Within ML-r2SCAN, InYCTe in I4/mcm is found to have a ħω_p (intraband, unscreened) of 2.50 eV.
Sn₃Rh₂NiSc₂Y in Amm2 was studied in ML-r2SCAN, where its ħω_p (intraband, unscreened) equals 3.23 eV.
the Ba-Be-Au-Al compound BaBeAu₂Al₂ in P3̄m1 was studied in ML-r2SCAN, where its ħω_p (intraband, unscreened) equals 5.12 eV.
Within ML-r2SCAN, Sc4AgCo2Zn in R-3m is found to have a ħω_p (intraband, unscreened) of 4.04 eV.